# Surrogate-model predictions for possibly hypothetical materials (not first-principles results)

With ML-r2SCAN+rVV10 and r2SCAN, we obtain for TlNaHPO3 [No. 5] a maximum IR mode intensity of 921 km/mol.
Calculations on SnZr33Pr2Sb19 [No. 65] with ML-r2SCAN yield a stiffness matrix element C33 of 196 GPa.
Calculations on Fe2MnPd3 [No. 65] with ML-r2SCAN yield a cohesive energy of the solid of 4.35 eV/atom.
Calculations on MgZnTe2 [Pmn21] (at 300 K) with ML-r2SCAN+rVV10 yield a median lifetime of heat-carrying phonons of 92 ps.
Calculations on Hf2PdNiO6 [No. 65] with ML-r2SCAN+U yield a stiffness matrix element C13 of 141 GPa.
With ML-r2SCAN+rVV10, we obtain for Sn2KCsS3 [No. 118] an energy separation ΔE to the next valence band of 0.189 eV.
With ML-r2SCAN, we obtain for In8Au3 [No. 12] a lowest volume plasmon energy Ep of 11.1 eV.
With ML-r2SCAN, we obtain for WPbO3 [No. 221] a Young's modulus of 204 GPa.
With ML-r2SCAN+rVV10, we obtain for La5PdPt4 [Pmc21] a smallest principal plasma frequency of 3.32 eV.
Calculations on RuHfV6 [No. 200] with ML-r2SCAN yield a lowest volume plasmon energy Ep of 11.4 eV.
With ML-r2SCAN, we obtain for Tl2Pd9AlAs2 [No. 35] a cohesive energy of the solid of 4.01 eV/atom.
With ML-r2SCAN, we obtain for Sr3CuNb2O9 [Cmc21] a stiffness matrix element C33 of 229 GPa.